Q: What does ML-r2SCAN+rVV10 with HSE06 band edges give for a TbVO4 (100) (I4_1/amd)/Ga2Te5 (100) (I4/m) stack (remark: 4f levels left out)?
A: The VBO (TbVO4 relative to Ga2Te5) is -2.63 eV.

Task: estimate the ML-DFT-r2SCAN result for Te and Se on each other's sites in V6Te3SeO23 (No. 22) (charge: 0).
Answer: E_f (close antisite pair) 0.60 eV

Q: What does ML-DFT-r2SCAN give for CaCo2Si (No. 166)?
A: The formation energy from the elements is -0.30 eV/atom.

Task: estimate the ML-r2SCAN+U result for Ag2MnO2F (P-1).
Answer: CBM effective mass 1.15 m_0

Task: estimate the ML-r2SCAN+rVV10 result for amorphous gallium-carbon-nitrogen (70 at.% Ga, 22 at.% C and 8 at.% N, ρ = 1.539 g/cm³) (remark: a learned potential made the glass).
Answer: formation energy per atom 0.28 eV/atom

Q: What does ML-DFT-r2SCAN give for amorphous Mg-Ta-Ti-Si-O (cation ratio Mg:Ta:Ti:Si = 43:26:21:10) (remark: a learned potential made the glass)?
A: The formation energy per atom is -2.95 eV/atom.

Q: What does ML-r2SCAN on a learned potential's paths give for Er migration by the vacancy mechanism in La2Er2Sc4TaHgO15 (P4bm) (charge: 2, path: the easiest)?
A: The diffusion barrier is 3.59 eV.

Task: estimate the ML-DFT-r2SCAN result for amorphous Fe53B27Co20 (remark: a learned potential made the glass).
Answer: material density 7.47 g/cc